Learned estimates of DFT results for possibly hypothetical materials

1. monoclinic Ba3P14(010)/cubic ScNiBi(100) heterostructure: ML-r2SCAN+rVV10 with HSE06 band edges E_v(Ba3P14) - E_v(ScNiBi) -1.80 eV
2. Pb3Ru3O11 (No. 201): ML-r2SCAN meta-GGA formation energy -1.16 eV/atom
3. IrNi2Ru4Cu (No. 99): ML-HSE06 hybrid DFT predicted energy gap 0.00 eV
4. Li2CdSnSe4 (No. 13): ML-HSE06 hybrid DFT predicted energy gap 1.16 eV